Q: What does ML-DFT-r2SCAN give for Ba2Ga2Sr [#71]?
A: The unscreened plasma frequency is 2.22 eV.

Task: estimate the ML-r2SCAN+rVV10 with HSE06 band edges result for Fm-3m YP(100) on Fm-3m CaSe(100), fit 2 (remark: this method failed a lab check).
Answer: n-type barrier height 1.53 eV

Task: estimate the ML-DFT-r2SCAN result for a neutral missing O atom in MoO7Si2 [#24] (O-rich).
Answer: E_f 3.74 eV

Task: estimate the ML-r2SCAN+rVV10 with HSE06 band edges result for the zircon-type HfSiO4 (100)/Co (0001) interface.
Answer: n-type barrier height 2.77 eV

Task: estimate the ML-r2SCAN+rVV10 result for monolayer SnSe2 contacted by Co (0001).
Answer: unrelaxed W_sep 3.30 J m-2

Q: What does ML-DFT-HSE06 give for a S-on-F substitution in trigonal F6GeK2 (remark: further charges may be stable)?
A: The (0/-) CTL above the VBM is 5.59 eV.

Task: estimate the ML-r2SCAN+rVV10 result for amorphous K82Zn18 oxide (remark: a learned potential made the glass).
Answer: ΔE_form -1.50 eV atom⁻¹

Q: What does ML-DFT-HSE06 give for BiCdMgO6Sb [#4]?
A: The predicted band-gap energy is 4.14 eV.

Task: estimate the ML-DFT-r2SCAN result for CsNiS3Zr [#2].
Answer: electron band mass 3.1 m0

Q: What does ML-DFT-r2SCAN give for CuFeY2 [#11]?
A: The unscreened plasma frequency is 2.19 eV.

Task: estimate the ML-r2SCAN+U result for MgNiSi2O6 [C2/c] (at 300 K).
Answer: κ_lat without phonon-isotope scattering 12.1 W/m-K

Q: What does ML-DFT-r2SCAN give for a (0001) slab of InMg2Ni [#194]?
A: The work function φ is 3.09 eV.

Q: What does ML-DFT-r2SCAN give for melt-quenched amorphous Te–Zn–O (25.9 at.% Te, 11.1 at.% Zn and 63 at.% O) (remark: a learned potential made the glass)?
A: The low-frequency dielectric constant is 18.3.

Task: estimate the ML-DFT-r2SCAN result for Ge2K6Mg3Sn [#146].
Answer: incompressibility 15.5 GPa

Task: estimate the ML-r2SCAN+rVV10 with HSE06 band edges result for monolayer MoSSe (Se side down) contacted by Cu3Au (111) (remark: this method failed a lab check).
Answer: n-type barrier height 0.76 eV

Q: What does an ML model of a dielectric-dependent hybrid + SOC give for the junction between LaLuO3 and PbSnO3, strained to NdScO3 (001) (remark: this method failed a lab check)?
A: The conduction band offset ΔEc (positive if lower in LaLuO3) is -3.43 eV.

Task: estimate the ML-r2SCAN with hybrid band edges result for a-Hf0.9Mg0.1O1.63N0.18 on top of 4H-SiC (remark: a learned potential made the glass; this method failed a lab check).
Answer: conduction band offset ΔEc (positive if lower in 4H-SiC) 0.65 eV

Q: What does ML-r2SCAN with HSE06's shift give for melt-quenched amorphous Hf–B–Ta–Ba–O (20.3 at.% Hf, 6.2 at.% B, 5.2 at.% Ta, 2.8 at.% Ba and 65.6 at.% O) (remark: a learned potential made the glass; this method failed a lab check)?
A: The predicted optical band gap (Tauc) is 5.17 eV.

Task: estimate the ML-r2SCAN+rVV10 result for the CdGeAs2 (110)/ZnF2 (101) interface (remark: this method failed a lab check).
Answer: work of separation W_sep 0.58 J m-2

Q: What does ML-HSE06 on a learned potential's paths give for Ba vacancy (v_Ba) diffusion in Ba2Bi4Nb2O13 [#36] (ion charge: 2, path: the easiest)?
A: The migration barrier Em is 2.41 eV.

Q: What does ML-DFT-r2SCAN give for a (210) slab of Nb2O5 [#225]?
A: The ionization energy is 7.20 eV.

Task: estimate the ML-HSE06+D3 result for Sr2GeS3 [P21/c].
Answer: predicted band-gap energy 2.71 eV

Task: estimate the ML-DFT-r2SCAN result for SrSi on Ge(111).
Answer: interface energy E_int -0.11 J m-2

Q: What does ML-DFT-r2SCAN give for the Ti–Sn antisite pair in Sn3TaTi12 [#47] (charge: 0)?
A: The formation energy of a pair of neighbouring anti-site defects is 0.87 eV.

Task: estimate the ML-DFT-r2SCAN result for Ag2H6NaRb3 [#164].
Answer: electron band mass 0.63 m0

Q: What does ML-r2SCAN+rVV10 give for Tl(0001) on In2O3(0001) (corundum structure) (remark: this method failed a lab check)?
A: The work of separation W_sep is 1.05 J m-2.

Q: What does ML-r2SCAN+rVV10 with HSE06 band edges give for the SrCl2 (111)/Bi2Al4O9 (010) heterointerface?
A: The valence band offset ΔEv (positive if lower in Bi2Al4O9) is -0.86 eV.

Task: estimate the ML-r2SCAN+rVV10 result for the (100) surface of Ti4CO [P21/c].
Answer: work function φ 3.76 eV

Task: estimate the ML-r2SCAN+rVV10 result for MgSe5Si2 [#17].
Answer: predicted band-gap energy 2.38 eV

Task: estimate the ML-r2SCAN+rVV10 with HSE06 band edges result for the CdTe (110)/MgNb2O6 (100) heterointerface.
Answer: valence band offset ΔEv (positive if lower in MgNb2O6) 2.39 eV

Q: What does ML-DFT-r2SCAN give for Al5Sc3Se12 [#146] (temperature: 300)?
A: The isotope-pure κph at T = 300 K, averaged over directions (BTE, r2SCAN) is 2.51 W/m-K.

Task: estimate the ML-r2SCAN+U result for BaZnNiH6 [P42nm] (at 300 K).
Answer: κ_lat without phonon-isotope scattering 2.76 W/m-K